# Properties predicted by machine learning for real and hypothetical materials (not calculations)

With ML-r2SCAN, we obtain for La8Ge5As in I-4 a shear modulus of 28.8 GPa.
With ML-r2SCAN+rVV10, we obtain for the (100) FeSi<sub>4</sub>P<sub>4</sub> surface in No. 1 (from the bulk band edges) a valence band maximum below the vacuum level of 5.62 eV.
Calculations on CrTiScTh<sub>2</sub>N<sub>5</sub> in No. 1 with ML-HSE06 yield a predicted band-gap energy of 0.09 eV.
Calculations on Ge<sub>0.46</sub>W<sub>0.43</sub>As<sub>0.11</sub> glass with ML-r2SCAN (remark: a learned potential made the glass) yield a static relative permittivity of 19.5.
Calculations on Fr10Hg5Te4Se6 in Pmn21 with ML-HSE06 yield a predicted band-gap energy of 1.88 eV.
Calculations on BaNi9Sb2 in P4/mmm with ML-r2SCAN yield a predicted band-gap energy of 0.00 eV.
With ML-HSE06, we obtain for Sc2Ti4Ge3N3 in C2/c a predicted band-gap energy of 0.00 eV.
Calculations on Ni<sub>2</sub>FeGd in No. 194 with ML-r2SCAN yield a shear modulus of 51 GPa.
With ML-r2SCAN+rVV10, we obtain for melt-quenched amorphous 55.7HfO₂–16.5Ta₂O₅–10.1Nb₂O₅–17.7MgO (mol%) (remark: a learned potential made the glass) a ΔE<sub>form</sub> of -3.31 eV/atom.
Calculations on ThO<sub>2</sub>(110) (Fm-3m)/Ca<sub>3</sub>WO<sub>6</sub>(001) (P2<sub>1</sub>/c) with ML-r2SCAN+rVV10 with HSE06 band edges yield a valence-band edge of the film above that of the substrate of 0.18 eV.
With ML-PBE0, we obtain for ScBS3 in R-3c an ion-clamped dielectric constant of 5.91.
Calculations on amorphous SiO2/HfO2 with an oxide layer of 75% Ra and 25% Rb with ML-r2SCAN (remark: a learned potential made the glass; this method failed a lab check; the HfO2 is largely crystalline) yield a ΔVt of -1.473 V.